Machine-learning estimates, not calculations

* monoclinic gallium oxide, iron–phosphorus complex (Fe(i)–P(Ga)): ML-predicted hybrid DFT (HSE06) (remark: shallow levels aren't counted) charge-state transition level (+2/+1) referenced to the VBM 3.15 eV
* wurtzite aluminum nitride, vacancy–manganese complex (VN–MnAl): ML-predicted hybrid DFT (HSE06) complex binding energy (> 0 is attractive) for neutral pair from neutral constituents 3.46 eV
* 2H-tungsten disulfide, oxygen–beryllium complex (O(i)–Be(i)): ML-hybrid DFT (HSE06) complex binding energy (> 0 is attractive) for Be(i)^0 + O(i)^0 ⇌ (Be(i)-O(i))^0 1.77 eV
* 3C-SiC in F-43m, Te on Si's site next to a vacancy of C: surrogate hybrid DFT (HSE06) (remark: shallow levels aren't counted) charge-state transition level (+4/+2) under the CBM 1.91 eV
* c-indium oxide, molybdenum–lanthanum complex (MoIn–LaIn): ML-hybrid DFT (HSE06) complex binding energy (> 0 is attractive) for neutral pair from neutral constituents 0.15 eV
* alpha-alumina, zinc–boron complex (ZnAl–BAl): surrogate hybrid DFT (HSE06) complex binding energy (> 0 is attractive) for EF at the VBM -0.01 eV
* tetragonal rutile tin dioxide, tantalum–carbon complex (TaSn–CO): ML-hybrid DFT (HSE06) (remark: shallow levels aren't counted) charge-state transition level (+7/+5) referenced to the VBM 0.85 eV
* zinc-blende GaAs in F-43m, F on As's site next to Li on Ga's site: estimated hybrid DFT (HSE06) (remark: shallow levels aren't counted) charge-state transition level (0/-2) under the CBM 0.1 eV
* gallium antimonide-I, hydrogen–arsenic complex (H(i)–As(Ga)): estimated hybrid DFT (HSE06) (remark: shallow levels aren't counted) charge-state transition level (+1/-1) referenced to the VBM 0.74 eV
* IGZO in #10, barium–aluminum complex (BaIn–AlZn), ordered alloy: ML-predicted hybrid DFT (HSE06) complex binding energy (> 0 is attractive) for Al(Zn)^+1 + Ba(In)^+1 ⇌ (Al(Zn)-Ba(In))^+2 -0.08 eV
* monoclinic zirconia, interstitial vanadium diffusion, triply positive: ML-estimated DFT (r2SCAN) migration barrier 2.31 eV
* CuAu-I ordered InGaAs2 in P-4m2, Mn on In's site next to Si on Ga's site, an ordered alloy: estimated hybrid DFT (HSE06) complex binding energy (> 0 is attractive) for neutral pair from neutral constituents 0.71 eV
* zincblende zinc sulfide in #216, sodium–lithium complex (Na(i)–Li(Zn)): ML-predicted hybrid DFT (HSE06) complex binding energy (> 0 is attractive) for Li(Zn)^-1 + Na(i)^+1 ⇌ (Li(Zn)-Na(i))^0 0.66 eV
* h-boron nitride in #194, copper–vacancy complex (Cu(i)–V(N)): surrogate hybrid DFT (HSE06) (remark: shallow levels aren't counted) charge-state transition level (+2/+1) referenced to the VBM 1.35 eV
* wurtzite ZnO in P63mc, F on O's site next to interstitial F: ML-hybrid DFT (HSE06) complex binding energy (> 0 is attractive) for F(O)^+1 + F(i)^-1 ⇌ (F(O)-F(i))^0 1.1 eV
* diamond cubic silicon, substitutional vanadium dopant neighboring a substitutional carbon dopant: ML-estimated hybrid DFT (HSE06) (remark: shallow levels aren't counted) charge-state transition level (+1/0) referenced to the VBM 0.18 eV